Approximate values: calculated results with some random noise added.

Checked the approximate r²SCAN free energy of segregation to grain boundaries for a solid solution of osmium in ruthenium at a temperature of 400 K and got 0.1 eV.
The value we adopt for the approximate r²SCAN free energy of segregation to grain boundaries of Sn in Pt at 700 K is -0.2 eV.
The free energy of segregation to grain boundaries for a solid solution of titanium in tungsten at a temperature of 800 K, according to approximate r²SCAN, is about 0.07 eV.
Next is a solid solution of zirconium in copper at a temperature of 500 K, where approximate r²SCAN puts the free energy of segregation to grain boundaries at -1.01 eV.
Property: free energy of segregation to grain boundaries; system: a solid solution of phosphorus in platinum at a temperature of 800 K; approximate r²SCAN value: about -1.2 eV.
As for a solid solution of aluminum in tantalum at a temperature of 800 K, the free energy of segregation to grain boundaries with approximate r²SCAN comes out at about -1.0 eV.
For Si in Pt at 450 K, the free energy of segregation to grain boundaries at the approximate r²SCAN level of theory is -1.16 eV.
In the approximate r²SCAN description of a solid solution of bromine in copper at a temperature of 750 K, the free energy of segregation to grain boundaries is -1.3 eV.
The entry for Ag in Ru at 550 K records the approximate r²SCAN free energy of segregation to grain boundaries as -0.68 eV.
Using approximate r²SCAN, we find that the free energy of segregation to grain boundaries for a solid solution of arsenic in cobalt at a temperature of 900 K is -0.84 eV.
In the case of a solid solution of silver in cobalt at a temperature of 900 K, the free energy of segregation to grain boundaries from approximate r²SCAN is about -1.1 eV.
When Mn in hcp Co at 850 K is treated with approximate r²SCAN, the free energy of segregation to grain boundaries is -0.43 eV.
Evaluating the free energy of segregation to grain boundaries for Ta in Au at 700 K with approximate r²SCAN gives -0.4 eV.
With approximate r²SCAN, the free energy of segregation to grain boundaries for a solid solution of chlorine in nickel at a temperature of 750 K is about -1.4 eV.
For the free energy of segregation to grain boundaries of Na in W at 850 K, approximate r²SCAN yields about -1.21 eV.
The approximate r²SCAN data give the free energy of segregation to grain boundaries for a solid solution of zirconium in tantalum at a temperature of 700 K as about -0.8 eV.
